Estimated by a model fitted to DFT

| crystal | space group | system | method | result |
|---|---|---|---|---|
| 2H-MoS2 | - | complex formed by a strontium-for-molybdenum substitution and a tellurium-for-sulfur substitution | ML-estimated hybrid DFT (HSE06) | binding energy (energy released on pairing) for Fermi level at the valence band maximum 0.66 eV |
| α-quartz SiO2 | P3_221 | complex formed by a boron-for-silicon substitution and a copper-for-silicon substitution | surrogate hybrid DFT (HSE06) | binding energy (energy released on pairing) for Fermi level in the middle of the gap -0.28 eV |
| wurtzite GaN | P63mc | Na on Ga's site next to interstitial F | ML-estimated hybrid DFT (HSE06) | binding energy (energy released on pairing) for Na(Ga)^{×} + F(i)^{•} ⇌ (Na(Ga)-F(i))^{•} 1.61 eV |
| rhombohedral perovskite AlLaO3 | - | complex formed by an iron-for-aluminum substitution and a zirconium-for-aluminum substitution | ML-hybrid DFT (HSE06) | binding energy (energy released on pairing) for neutral pair from neutral constituents 2.14 eV |